Estimates, from a fitted model

For each compound: ML-estimated indentation hardness [GPa]; ML-estimated melting point [kelvins]; ML-estimated enthalpy of formation [eV atom⁻¹]; ML-estimated bulk modulus [GPa]; ML-estimated thermal conductivity [W/(m K)]
Co3Mg = 2.70 1374 -0.04 123 38.9
Au10NiB8Ir18 = 7.2 1600 -0.04 276 19.6
Zr0.25Ta0.75B2 = 25.5 3398 -0.77 295 74
RbHg2CrSe4 = 1.14 939 -0.61 23.0 0.470
KAg2P3O9 = 2.94 927 -2.08 47.7 1.27
Au0.99Co0.01Sb0.98As0.02S = 1.94 818 -0.14 38.9 0.93
Ti0.82Ta0.1Al0.918Sn0.162 = 5.3 1775 -0.45 117 10.7
Ni2Ta3 = 11.4 2035 -0.22 226 12.4
In3YbSb3As = 2.56 950 -0.40 52 1.47
Ti5Al0.6Ge2.4 = 9.8 2046 -0.66 129 6.3
SmSnSi = 3.11 1470 -0.66 70 17.5
AlSiW = 10.3 2025 -0.30 194 16.5
Pd3Mo = 3.13 1708 -0.08 213 32.1
orthorhombic Y0.99Ba0.01CrO3 (Pnma, orthorhombic) = 13.5 2698 -3.21 200 4.34
hexagonal MoC (P-6m2, hexagonal) = 23.1 2888 -0.21 357 143
Be0.9Cd0.1S = 4.96 1877 -1.14 96 11.5